crystal; symmetry; functional; compression modulus [GPa]
monoclinic CaLa3Mn2TiTaO12; P21; ML-r²SCAN+U; 151